# Estimates from a network trained on simulations (not calculations)

Na2O7W2 [P-1]; ML-DFT-HSE06; high-frequency relative permittivity 3.22
Ir12PtC8Bi8 [R-3m], (0001) surface; ML-DFT-r2SCAN; energy of fluorine adsorption with the regularized-restored SCAN (r²SCAN) functional 0.13 eV
Ag(001) on Ta3N5(011) (pseudobrookite structure); ML-r2SCAN+rVV10 with HSE06 band edges; electron injection barrier 0.03 eV
F6RbRu [R-3m]; ML-DFT-r2SCAN; elastic shear modulus 9.3 GPa
La2Al3GaZn4 [P-4m2]; ML-DFT-r2SCAN; estimated E_g 0.00 eV
Ca3Ge22Ta2Y3 [Amm2]; ML-DFT-r2SCAN; free-carrier plasma frequency 3.33 eV
bcc Mo, Os at infinite dilution; ML-DFT-r2SCAN; heat of solution with respect to the pure elemental solute 0.44 eV
PoSe4SnY2 [Cmcm]; ML-r2SCAN+rVV10; m_e* 0.44 m_e
Ni2O7V2 [C2/m], (001) surface, from the bulk band edges; ML-DFT-HSE06; E_vac − E_VBM 8.11 eV
BaSe4Tb2 [Pnma], (110) surface; ML-DFT-r2SCAN (remark: 4f levels left out); E_vac − E_VBM 5.32 eV
1L WS2 in contact with TiSe2; ML-r2SCAN+rVV10 with HSE06 band edges (remark: this method failed a lab check); electron injection barrier 1.60 eV
La4O10SnSr6 [Cm], interstitial oxygen (O_i) diffusion, ion charge: -2, path: the easiest; ML-r2SCAN on a learned potential's paths; migration barrier E_m 0.86 eV
Y3MgPt2CuZn2 [Amm2]; ML-DFT-r2SCAN; bulk elastic modulus 93 GPa
largely disordered NbTl on amorphous Al2O3 with 7 O/nm² between them; ML-DFT-r2SCAN (remark: a learned potential made the glass; this method failed a lab check); Φ_m,eff 4.80 eV
Mn8O16PbSr7 [I4/mmm]; ML-DD-RSH-CAM with spin-orbit coupling; estimated E_g 2.78 eV
KRbS4W [P2_1/m]; ML-r2SCAN+rVV10; m_e* 1.48 m_e
RuB2 in contact with H-terminated diamond (001); ML-DFT-r2SCAN; specific interfacial energy 2.66 J m⁻²
1L SnO in contact with In (101); ML-r2SCAN+rVV10; work of adhesion W_adh for rigid separation 0.37 J m⁻²
Ga2Mg2O5 [Pmma]; ML-DFT-r2SCAN; average LTC at 300 K excluding isotope scattering, from r2SCAN Boltzmann transport calculations 15.9 W/(m K)
a-(ZnO)0.691(GeO2)0.245(In2O3)0.064; ML-r2SCAN+rVV10 (remark: a learned potential made the glass); elastic modulus 88 GPa
a-Y0.32La0.3Sr0.21Zr0.17O1.209N0.181; ML-DFT-r2SCAN (remark: a learned potential made the glass); static dielectric constant 20.9
Na3Sr [Immm]; ML-DFT-r2SCAN; free-carrier plasma frequency 4.41 eV
amorphous La51Hf26Al23 oxynitride with 65% N; ML-DFT-r2SCAN (remark: a learned potential made the glass); static dielectric constant 23.8
Nb5Sn5Rh3S18O7 [P63]; ML-DFT-HSE06; estimated E_g 1.34 eV
Ge2P2S6 [C2/m]; ML-r2SCAN+rVV10 (remark: without LO-TO splitting); ω_max(Γ) 578 cm-1
Ge3N4 [Fd-3m], N vacancy; ML-r2SCAN with HSE06 band edges (remark: further charges may be stable); ε(1+/0) − E_v 2.88 eV
CaCo2O4 [Pnma], interstitial H; ML-r2SCAN with HSE06 band edges (remark: further charges may be stable); ε(1+/0) − E_v 2.08 eV
Mo3S8W [P-6m2], vacancy on the molybdenum sublattice, Δμ at the growth limit of lowest defect ΔH_f; ML-r2SCAN+rVV10 with HSE06 band edges (remark: further charges may be stable); ΔH_f (E_F = E_VBM + E_g/2) 4.09 eV
F8Ge2Sr [C2/m]; ML-DFT-r2SCAN; m_e* 1.18 m_e
AgB3Y2 [P-3m1]; ML-DFT-r2SCAN; ρ(300 K) 41.4 uOhm cm
Mg15PbS8Te8 [C2]; ML-DFT-r2SCAN; r2SCAN electronic dielectric constant 4.86
Sn (100)/SnO2-ended cubic perovskite-type BaSnO3 (001); ML-r2SCAN+rVV10 with HSE06 band edges; electron injection barrier -0.23 eV